Surrogate-model predictions

ML-HSE06 gives the Li_Si-Re_Si pair in sinoite (Si2N2O) (remark: shallow levels aren't counted) a transition level for +2/+1 relative to the VBM of 0.67 eV.